# Learned estimates of DFT results for possibly hypothetical materials

crystal; method; unrelaxed work of separation [J/m²]
monolayer BiOCl on PtTe; ML-r²SCAN+rVV10; 0.23